Within ML-r2SCAN, calcium selenide (Fm3̄m) (temperature: 300) is found to have a r2SCAN-BTE orientationally averaged lattice thermal conductivity at room temperature in the isotopically pure limit of 21 W/m·K.

Within ML-r2SCAN, MgAl₂TiN₄ (Pc) (temperature: 300) is found to have a r2SCAN-BTE orientationally averaged lattice thermal conductivity at room temperature in the isotopically pure limit of 71 W/m·K.

MnGa2S4 (Pnma) (at 300 K) was studied in ML-r2SCAN+rVV10, where its isotopically pure lattice thermal conductivity equals 6 W/m·K.

Within ML-r2SCAN, Co₃RhSn₃Ge₃Te₆ (R3) (at 300 kelvin) is found to have an isotopically pure lattice thermal conductivity of 5 W/m·K.

Within ML-r2SCAN+U, CoTaNbO6 (P42nm) (at 300 K) is found to have an isotopically pure lattice thermal conductivity of 4 W/m·K.

ordered Ba₀.₇₅Sr₀.₂₅NiO₂ (Pca2₁) (at 300 kelvin) was studied in ML-r2SCAN, where its isotopically pure lattice thermal conductivity equals 1.6 W/m·K.

Within ML-r2SCAN, AgCuGeF₆ (P3̄1c) (at 300 kelvin) is found to have an isotopically pure lattice thermal conductivity of 0.9 W/m·K.

Y2Se2S (C2/m) (temperature: 300) was studied in ML-r2SCAN+rVV10, where its r2SCAN-BTE orientationally averaged lattice thermal conductivity at room temperature in the isotopically pure limit equals 4 W/m·K.

Na2PdTeS (Cm) (temperature: 300) was studied in ML-r2SCAN, where its r2SCAN-BTE orientationally averaged lattice thermal conductivity at room temperature in the isotopically pure limit equals 1.5 W/m·K.

Within ML-r2SCAN, BeSnAsP (I2₁2₁2₁) is found to have a r2SCAN-BTE orientationally averaged lattice thermal conductivity at room temperature in the isotopically pure limit of 27 W/m·K.

Hg(NO₃)₂ (Ccce) (at 300 kelvin) was studied in ML-r2SCAN, where its isotopically pure lattice thermal conductivity equals 1.0 W/m·K.

Within ML-r2SCAN, Zn₃Cd₃Se₄S₂ (P2₁) (temperature: 300) is found to have a r2SCAN-BTE orientationally averaged lattice thermal conductivity at room temperature in the isotopically pure limit of 6 W/m·K.